Machine-learning estimates, not calculations

According to ML-predicted r2SCAN+rVV10, a film of hexagonal Nb2GaC(0001) on tetragonal WO3(001) (remark: this method failed a lab check: work of separation) has a work of separation W_sep of 2.93 J m⁻².
At the ML-predicted r2SCAN+rVV10 level, Zn(0001) on top of Si-terminated FeSi-type CoSi(111) (remark: this method has passed no lab check, and failed one on pairs that react) shows a work of separation W_sep of 2.41 J m⁻².
At the ML-predicted r2SCAN+rVV10 level, Pnma Cr3C2(001) on P63/mmc Ru(10-10) shows a work of separation W_sep of 5.7 J m⁻².
At the ML-predicted r2SCAN+rVV10 level, a film of cubic V3Sn(100) on scheelite HfGeO4(001) (remark: this method failed a lab check: work of separation) shows a work of separation W_sep of 2.6 J m⁻².